Approximate values: calculated results with some random noise added.

For P_Si at the a-Ti$_{0.50}$(Si,Ge)0.50/Si$_{0.5}$Ge$_{0.5}$ interface (wide sample 10, layer 3, site 1, nearest neighbors: 1 Ge, 3 Si), approximate r²SCAN (VASP, unrelaxed) gives the shift of the electron barrier as about -0.60 eV.
Method: approximate DFT-HSE06; property: migration barrier (in all three dimensions); structure: In migration by the vacancy mechanism in Sc2O3 (Ia-3, bixbyite, on Sc's site, paired with a vacancy of Sc, charge -3); value: about 2.39 eV.
Within approximate DFT-r2SCAN, the segregation energy at the deepest site for tungsten containing dissolved lanthanum at 850 kelvin comes to -3.60 eV.
Density functional theory with approximate DFT-r2SCAN puts the binding energy (positive if they attract) (Be_C(-2) + O_C(0) → Be_C–O_C(-2)) for the Be-O pair ($\mathrm{Be_{C}}$–$\mathrm{O_{C}}$) in cubic diamond (C) at about 2.67 eV.
For the transition level above valence band (0/-1) of the C-Zr pair ($\mathrm{C_{O}}$–$\mathrm{Zr_{In}}$) in cubic In$_2$O$_3$ (remark: at or just beyond a band edge in HSE06), approximate DFT-r2SCAN yields 2.22 eV.
Note that the approximate DFT-r2SCAN unrelaxed work of separation for crystalline Mo3HfC4 on amorphous HfO2 with 4.5 O/nm² between them (remark: a learned potential made the glass) is 2.6 J/m².
